Surrogate-model predictions

## film of TaN (10-10) [P-62m] on tetragonal Hf3Ge2 (100)
ML-predicted r2SCAN+rVV10 results
work of separation: 3.96 J/m^2

## film of orthorhombic Nb2C (100) on trigonal SrMg2As2 (0001)
ML-predicted r2SCAN+rVV10 results
remark: this method failed a lab check: work of separation
work of separation: 2.19 J/m^2